RbSi2Ag3Sn6Sb12 (Cm, No. 8)
functional: ML-r2SCAN
shear modulus: 18 GPa

NaAlCrPd2S6 (P-3m1, No. 164)
functional: ML-r2SCAN
shear modulus: 24 GPa

AlMg4Pt (Pmma, No. 51)
functional: ML-r2SCAN
shear modulus: 31 GPa

Rb2Ta3CrAgO10 (P-1, No. 2)
functional: ML-r2SCAN
shear modulus: 38 GPa

RbIn3Cr2O8(OLi)6 (R-3m, No. 166)
functional: ML-r2SCAN
shear modulus: 29 GPa

Pd6InCu (Amm2)
functional: ML-r2SCAN
shear modulus: 44 GPa

SrTiNiAu (P42/mcm, No. 132)
functional: ML-r2SCAN
shear modulus: 27 GPa

Th2Mg6Ta3N13 (Cmc21, No. 36)
functional: ML-r2SCAN
shear modulus: 65 GPa

Mg8Bi (I4/mmm, No. 139)
functional: ML-r2SCAN
shear modulus: 16 GPa

Na6SeS5 (P31m, No. 157)
functional: ML-r2SCAN
shear modulus: 14 GPa

Sc4SnPdRh3O4 (Cmcm)
functional: ML-PBEsol
shear modulus: 59 GPa

CaIn2BiPd3 (P42/mnm, No. 136)
functional: ML-r2SCAN
shear modulus: 24 GPa

HfZrAl5Cu3 (P4/mmm, No. 123)
functional: ML-PBEsol
shear modulus: 80 GPa

CoCrAl (Pnma)
functional: ML-r2SCAN
shear modulus: 93 GPa

RbScS2 (R-3m)
functional: ML-r2SCAN
shear modulus: 33 GPa

CoGa4Al (I4/mcm, No. 140)
functional: ML-r2SCAN
shear modulus: 42 GPa